Estimates for ideal, clean interfaces

Ga(010) in contact with corundum-type In2O3(11−20)
functional: ML-r2SCAN+rVV10
remark: this method failed a lab check: a work of adhesion's change between two substrates
work of separation: 1.65 J/m²

Ibam Ti6Ge5(010) on Pm-3m TbMg(110)
functional: ML-r2SCAN+rVV10
work of separation: 2.3 J/m²

hexagonal Ru(0001)/hexagonal Ta5N6(0001) interface
functional: ML-r2SCAN+rVV10
work of separation: 3.07 J/m²

Bi(0001) in contact with SnO2(101)
functional: ML-r2SCAN+rVV10
remark: this method failed a lab check: a work of adhesion's change between two substrates
work of separation: 0.68 J/m²

orthorhombic ZrSi(010)/fluorite-type NiSi2(110) interface
functional: ML-r2SCAN+rVV10
work of separation: 2.36 J/m²

hexagonal Nb2AlC(10-10)/trigonal Te(10-10) interface
functional: ML-r2SCAN+rVV10
remark: this method failed a lab check: work of separation
work of separation: 1.88 J/m²

tetragonal Zr2Si(101)/B2 HoMg(100) interface
functional: ML-r2SCAN+rVV10
work of separation: 2.52 J/m²

cation-ordered rock-salt Li3NbO4(100)/monoclinic Ga2O3(100) interface
functional: ML-r2SCAN+rVV10
work of separation: 1.59 J/m²